Task: estimate the ML-r²SCAN result for SrZn2MgSn (I4mm).
Answer: resistivity times mean free path along best axis 16.6 ×10⁻¹⁶ Ω m²

Task: estimate the ML-r²SCAN result for Co2W2Ga3 (C2/m).
Answer: cohesive energy 4.84 eV/atom

Task: estimate the ML-r²SCAN result for Zr2NbB6 (P6/mmm).
Answer: highest plasma frequency 6.55 eV

Q: What does ML-r2SCAN+U give for NiMnMoO6 (P-31c) (at 300 K)?
A: The lattice thermal conductivity (c) is 6.3 W/(m K).

Q: What does ML-r2SCAN with HSE06's shift give for amorphous S61B14Al13Ga12 oxide (remark: a learned potential made the glass; this method failed a lab check)?
A: The refractive index at 633 nm is 1.569.

Task: estimate the ML-r2SCAN+rVV10 result for CdZn3Te4 (cadmium zinc telluride) (R3m, no. 160).
Answer: highest longitudinal phonon frequency at gamma 206 cm-1

Task: estimate the ML-r²SCAN result for AgCu3O2 (silver copper oxide) (P-3m1, no. 164).
Answer: density 6.53 g/cm³

Task: estimate the ML-r²SCAN result for intermetallic HfMg6Sc6Au (P-1, no. 2).
Answer: unscreened plasma energy of free electrons 2.28 eV

Task: estimate the ML-r²SCAN result for Bi2NiSiS6 (P1) (at 300 K).
Answer: lattice thermal diffusivity 0.68 mm²/s

Task: estimate the ML-r²SCAN result for AgGd(CO3)2 (C2/c, no. 15).
Answer: elastic constant (C13) 63 GPa

Task: estimate the ML-r2SCAN+rVV10 result for Li(110) on MoSi2(001) (molybdenum disilicide structure) (remark: this method failed a lab check).
Answer: contact angle 0 degrees

Task: estimate the ML-r2SCAN shifted to the HSE06 gap result for HfGa17Ag2Bi9O42 (C2/m).
Answer: estimated onset above band gap 0.423 eV

Task: estimate the ML-r²SCAN result for HfRh6Al (P4/mmm).
Answer: universal anisotropy index 0.70

Q: What does ML-r²SCAN give for CaAu2F8 (I422)?
A: The largest longitudinal g is 3 mV m/N.

Task: estimate the ML-r²SCAN result for Ni4Sb3Te2 (P-6m2).
Answer: resistivity times mean free path along best axis 10.8 ×10⁻¹⁶ Ω m²

Task: estimate the ML-r2SCAN+rVV10 result for KRu2Sb2 (potassium ruthenium antimonide) (I4/mmm, no. 139).
Answer: resistivity times mean free path along best axis 17.1 ×10⁻¹⁶ Ω m²

Q: What does ML-r²SCAN give for TlTm(SeO3)Cl2 (P21/c, no. 14)?
A: The electron density of states mass is 3.8 m_e.

Task: estimate the ML-r2SCAN+rVV10 result for amorphous silicon boron calcium oxide (B/(Si+B+Ca) = 0.38, Ca/(Si+B+Ca) = 0.17) (remark: a learned potential made the glass).
Answer: mean coordination of the cations 4.02

Task: estimate the ML-r2SCAN+rVV10 and r2SCAN result for Sr4BiPO (I4mm, no. 107).
Answer: hole Frohlich coupling 1.63

Task: estimate the ML-r²SCAN result for intermetallic Ba5Ga2Zn3Sn (P-6m2, no. 187).
Answer: interband ε2 (5 eV) 4.57

Q: What does ML-r²SCAN give for intermetallic Nb9Rh26Pt9 (Cm, no. 8)?
A: The cohesive energy is 6.24 eV/atom.

Q: What does ML-r²SCAN give for Ru4Ir3 (R-3m)?
A: The elastic constant (C44) is 195.0 GPa.

Q: What does ML-r²SCAN give for intermetallic Mg4Ru3Zn (P4/mmm, no. 123) (remark: probably metallic, and in good metals electrons carry most of the heat)?
A: The minimum lattice thermal conductivity is 1.02 W/(m K).

Task: estimate the ML-r2SCAN shifted to the HSE06 gap result for Cs6NaMnSnHgSe19 (I-4, no. 82).
Answer: direct absorption at 589 nm 9.6 per μm

Q: What does ML-r2SCAN+rVV10 give for La8Pt3PdF4 (lanthanum platinum palladium fluoride) (R-3m, no. 166)?
A: The interband ε2 (0.5 eV) is 43.7.

Q: What does ML-r²SCAN give for Ba3LaGaO6 (barium lanthanum gallium oxide) (P-1, no. 2)?
A: The hole polaron binding is 298 meV.

Q: What does ML-r2SCAN shifted to the HSE06 gap give for Ga2(HPO3)3 (P63/m)?
A: The birefringence at 589 nm is 0.0193.

Q: What does ML-r2SCAN+rVV10 give for C2H4K2N2O6S (P21/c, no. 14)?
A: The elastic constant (C44) is 13.2 GPa.

Task: estimate the ML-r²SCAN result for intermetallic Ca2Pd3Bi2 (C2/m, no. 12).
Answer: interband ε2 (0.5 eV) 44.8

Q: What does ML-r²SCAN give for intermetallic MnPt3Ga4 (P4/mmm, no. 123)?
A: The elastic constant (C12) is 125 GPa.

Q: What does ML-r2SCAN+rVV10 give for C12H30IKV6O6 (R-3, no. 148)?
A: The hole mass (in the ab plane) is 29.4 m_e.

Q: What does ML-r²SCAN give for YSbO4 (I41/a, no. 88)?
A: The hydrostatic bulk modulus is 150 GPa.